Approximate values from a learned model (not calculations):

Calculations on Fm-3m NaCl(100) on Fm-3m RbH(100) with ML-r²SCAN+rVV10 (remark: this method failed a lab check) yield a work of separation (WoS) of 0.24 J/m².
With ML-r²SCAN+rVV10, we obtain for Sb2Te3 (0001) covered by KErTe2 (10-14) (remark: this method failed a lab check) a work of separation (WoS) of 0.32 J/m².
With ML-r²SCAN+rVV10, we obtain for Ag2F (01-11) covered by ScB2 (10-11) (remark: this method failed a lab check) a work of separation (WoS) of 2.57 J/m².
With ML-r²SCAN+rVV10, we obtain for La2O2Te (101) covered by CdTe (110) (remark: this method failed a lab check) a work of separation (WoS) of 0.37 J/m².
Calculations on AlGaN2 (010) [wurtzite (10-10)] covered by Pr (0001) with ML-r²SCAN+rVV10 (remark: this method failed a lab check) yield a work of separation (WoS) of 2.72 J/m².
Calculations on Pmmn Ag3Sn(100) on P3121 Te(10-10), fit 2 with ML-r²SCAN+rVV10 (remark: this method failed a lab check) yield a work of separation (WoS) of 0.66 J/m².
Calculations on InP (100) covered by WO3 (001), lattice match 2 with ML-r²SCAN+rVV10 (remark: this method failed a lab check) yield a work of separation (WoS) of 0.87 J/m².
With ML-r²SCAN+rVV10, we obtain for LiAlGe (110) covered by PbS (100) (remark: this method failed a lab check) a work of separation (WoS) of 0.78 J/m².
With ML-r²SCAN+rVV10, we obtain for TaO2 (110) covered by HfS2 (0001) (remark: this method failed a lab check) a work of separation (WoS) of 0.54 J/m².
With ML-r²SCAN+rVV10, we obtain for Fd-3m Ge(111) on Pmna PdP2O6(010) (remark: this method failed a lab check) a work of separation (WoS) of 1.13 J/m².
With ML-r²SCAN+rVV10, we obtain for RbLuO2 (10-14) covered by Ag2BaGeS4 (001) (remark: this method failed a lab check) a work of separation (WoS) of 0.52 J/m².
With ML-r²SCAN+rVV10, we obtain for SiSe2 (100) covered by CaMg2N2 (0001) (remark: this method failed a lab check) a work of separation (WoS) of 0.29 J/m².
With ML-r²SCAN+rVV10, we obtain for Cmcm InBr(110) on Fm-3m Au(111), fit 2 (remark: this method failed a lab check) a work of separation (WoS) of 0.83 J/m².
Calculations on P4/nmm Ta2Se(001) on P63mc MgTe(11-20) with ML-r²SCAN+rVV10 (remark: this method failed a lab check) yield a work of separation (WoS) of 0.24 J/m².
Calculations on V8N (210) covered by TiN (100), lattice match 4 with ML-r²SCAN+rVV10 (remark: this method failed a lab check) yield a work of separation (WoS) of 3.91 J/m².
Calculations on VP (10-10) covered by MgCl2 (0001) with ML-r²SCAN+rVV10 (remark: this method failed a lab check) yield a work of separation (WoS) of 0.21 J/m².
With ML-r²SCAN+rVV10, we obtain for Ir (111) covered by CuAu (001), lattice match 2 (remark: this method failed a lab check) a work of separation (WoS) of 4.42 J/m².
With ML-r²SCAN+rVV10, we obtain for Hf (0001) covered by Na (110), lattice match 2 (remark: this method failed a lab check) a work of separation (WoS) of 1.33 J/m².
Calculations on ZrNi3 (0001) covered by MoO3 (100) with ML-r²SCAN+rVV10 (remark: this method failed a lab check) yield a work of separation (WoS) of 2.47 J/m².
With ML-r²SCAN+rVV10, we obtain for RhN (10-10) (P6_3mc) covered by NbB2 (11-20) (remark: this method failed a lab check) a work of separation (WoS) of 3.50 J/m².
With ML-r²SCAN+rVV10, we obtain for Pnnm NiSb2(010) on Pm-3m Sr3SnO(100) (remark: this method failed a lab check) a work of separation (WoS) of 1.48 J/m².
With ML-r²SCAN+rVV10, we obtain for TiS3 (001) covered by Au (110), lattice match 2 (remark: this method failed a lab check) a work of separation (WoS) of 0.79 J/m².
Calculations on body-centered cubic W (111) covered by ZnPdF6 (01-12) with ML-r²SCAN+rVV10 (remark: this method failed a lab check) yield a work of separation (WoS) of 4.42 J/m².
With ML-r²SCAN+rVV10, we obtain for ScNbO4 (110) covered by cubic ZnS (110) (remark: this method failed a lab check) a work of separation (WoS) of 0.67 J/m².